formula, space group, case, method, remark, result
ordered InSn0.5Ge0.5Se, "I-4m2, No. 119", -, ML-r2SCAN+rVV10, -, formation enthalpy -0.35 eV per atom
Ti4ZnB6, "P-6m2, No. 187", -, ML-r²SCAN, -, intraband plasma frequency 3.19 eV
CrP2O6, "P3, No. 143", -, ML-r2SCAN+U, -, estimated electronic band gap 2.11 eV
SrGeF6(10-10) [R-3m] with a β-KBiS2(10-11) overlayer, -, -, ML-r2SCAN+rVV10 with HSE06 band edges, -, ΔEv (KBiS2 relative to SrGeF6) 5.61 eV
Na2Zn11S12, "P-3m1, No. 164", -, ML-r2SCAN+rVV10, -, hole eff. mass 1.25 mₑ
La4Mg2Ni3Sn4, "I212121, No. 24", -, ML-r²SCAN, -, formation enthalpy -0.61 eV per atom
a-Te0.45Se0.29Ge0.14Ga0.12, -, -, ML-r2SCAN+D3, a learned potential made the glass, formation energy -0.14 eV per atom
NbGa6Ge6, "P6/mmm, No. 191", "Ga and Nb on each other's sites, charge: 0", ML-r²SCAN, -, site-exchange energy for two neighboring atoms 1.82 eV
La2Y2ZrCu4Te10, "C2, No. 5", -, ML-r²SCAN, -, ion-clamped dielectric constant (r²SCAN) 11.8
Nb3Ga2, "P4/mbm, No. 127", "Ga and Nb on each other's sites, charge: 0", ML-r²SCAN, -, site-exchange energy for two neighboring atoms 3.92 eV
Au2O3, P31c, -, ML-r²SCAN, -, electronic dielectric constant 7.63
Al2O3 with a Si3Pt overlayer, -, -, ML-r²SCAN, a learned potential made the glass, unrelaxed Wad 1.84 J/m²
C15H12Cl2N2, "P-1, No. 2", -, ML-r2SCAN+rVV10, -, hole eff. mass 8.1 mₑ
Rb2ReI6, R-3, -, ML-r2SCAN+rVV10, -, me* 1.89 mₑ
Ba3Y6SeO11, "P-1, No. 2", -, ML-r²SCAN, -, formation enthalpy -3.47 eV per atom
LaAl3Te6, "C2/m, No. 12", -, ML-r2SCAN and r2SCAN+rVV10, -, static relative permittivity 10.8
LiSn21W14C, "Pmmm, No. 47", -, ML-r²SCAN, -, average linear thermal expansion coefficient at 300 K 9.0 ×10⁻⁶ K⁻¹
ordered AgIn0.5Ga0.5O2, "C2/m, No. 12", (111) surface, ML-r²SCAN, -, ionization energy 5.42 eV
Rb2Ge3Sb4S13, P4bm, -, ML-HSE06, -, estimated electronic band gap 2.76 eV
VPd3 on GaP(001), -, -, ML-r2SCAN with HSE06 band edges, this method failed a lab check, Schottky barrier Φn 1.26 eV
AlRuO3, "Pc, No. 7", -, ML-r²SCAN, -, estimated electronic band gap 0.11 eV
LaNi5In7, Imm2, -, ML-r²SCAN, -, intraband plasma frequency 3.00 eV
Cs2S2O5, "P21/m, No. 11", (100) surface, ML-r2SCAN+rVV10, -, ionization energy 5.15 eV
Sr4AsNTe, Cmcm, "As and Te on each other's sites, charge: 0", ML-r2SCAN+rVV10, -, site-exchange energy for two neighboring atoms 0.05 eV